Output of a DFT surrogate for materials that may not exist.

Calculations on a-WZrY (atomic ratio W:Zr:Y = 55:31:14) with ML-r2SCAN (remark: a learned potential made the glass) yield a per-atom formation energy of 0.34 eV per atom.
With ML-r2SCAN+rVV10, we obtain for Pm-3m YbHg(110) on P21/c Ba2TiO4(10-1) (remark: this method failed a lab check) a work of separation of 1.26 J/m².
With ML-r2SCAN, we obtain for a dilute Ba impurity in Ir (Fm-3m) a solution energy E_sol (elemental solute reference) of 5.51 eV.
With ML-r2SCAN, we obtain for Nb2GaAl3 (R-3m) a bulk modulus K of 155 GPa.